compound  symmetry  system  method  remark  result
Zn0.75Mg0.25S0.0625Te0.9375/InAs interface, strained to GaSb (001)  -  -  ML-HSE06 + SOC  this method failed a lab check  valence band step from InAs to Zn0.75Mg0.25S0.0625Te0.9375 -0.26 eV
Li4OsIrO6  C2  -  ML-r²SCAN  -  electron effective mass m* 5.6 m_0
amorphous La39Nb33Mo21Al7 oxide  -  -  ML-r2SCAN+rVV10  a learned potential made the glass  ρ 5.37 g/cm^3
Rh (100) contact to single-layer InSe  -  -  ML-r2SCAN+rVV10  -  ideal work of separation (unrelaxed) 1.89 J/m²
a-Co29P33Nb25W13  -  -  ML-r²SCAN  a learned potential made the glass; the modulus is about 15% above a fully relaxed glass's  Young's modulus E 191 GPa
orthorhombic HfTiGe3Se  Pnma  (100) facet  ML-r²SCAN  -  work function 4.77 eV
SrAu2O4 (110) covered by NbP (001)  -  -  ML-r2SCAN+rVV10  this method failed a lab check  work of separation W_sep 5.29 J/m²
orthorhombic SmCrS3  Pnma  temperature: 300  ML-r2SCAN+rVV10  -  lattice contribution to the thermal conductivity at 300 K (directional average, single isotope per element, r2SCAN + BTE) 5.1 W/(m K)
rhombohedral Pb2TmSbO6  R-3  (10-11) facet  ML-r²SCAN  4f levels left out  VBM depth below vacuum 5.15 eV
orthorhombic LaMgS4  Aem2  -  ML-r²SCAN  -  optical permittivity ε_opt 5.85
LaPt2 (111)/RbCl (100) interface  -  -  ML-r2SCAN+rVV10 with HSE06 band edges  this method failed a lab check  n-type Schottky barrier height 0.97 eV
LaSiC3N3  Cmc21  interstitial Si  ML-r2SCAN with HSE06 band edges  further charges may be stable  E(+/0) - E_VBM 1.61 eV